Rough figures, taken from calculations and perturbed at random

ZrO2 (P2_1/c, monoclinic), Ta_i diffusion, monoclinic, charge state +2, unpaired electrons: 1
functional: approximate DFT (r2SCAN)
energy barrier for migration along [1 0 1]: 2.45 eV

GaSb (F-43m, cubic), He_i diffusion, zinc-blende, charge state 0
functional: approximate hybrid DFT (HSE06)
energy barrier for three-dimensional migration: 0.65 eV

YF3 (Pnma, orthorhombic), K_i diffusion, orthorhombic, charge state +1
functional: approximate DFT (r2SCAN)
energy barrier for migration along [0 1 0]: 0.88 eV

GaP (F-43m, cubic), Sn_i diffusion, zinc-blende, charge state 0
functional: approximate hybrid DFT (HSE06)
energy barrier for three-dimensional migration: 1.29 eV

AlN (P6_3mc, hexagonal), Au_i diffusion, wurtzite, charge state -1
functional: approximate DFT (r2SCAN)
migration barrier within the (0 0 1) plane: 0.5 eV

MgO (Fm-3m), Au migration by the interstitial mechanism, rock-salt, charge -1
functional: approximate hybrid DFT (HSE06)
energy barrier for three-dimensional migration: 1.03 eV

NiSi2 (Fm-3m), Mo migration by the vacancy mechanism, fluorite-type, on Ni's site, paired with a vacancy of Ni
functional: approximate DFT (r2SCAN)
remark: In r2SCAN the search met a form with two or more host atoms on other elements' sites, 2.7 eV under the path's top; The r2SCAN search in 96 sites also met a path whose top is at only about 2.5 eV
energy barrier for three-dimensional migration: 3.23 eV

C (Fd-3m, cubic), Au_i diffusion, diamond-cubic, charge state -1
functional: approximate hybrid DFT (HSE06)
energy barrier for three-dimensional migration: 7.62 eV